Formula	Symmetry	Functional	ω_max [cm⁻¹]
SrCrIrCO9	No. 2	ML-r²SCAN	1307
MnNb2Se4O2	Cmce	ML-r2SCAN+rVV10	699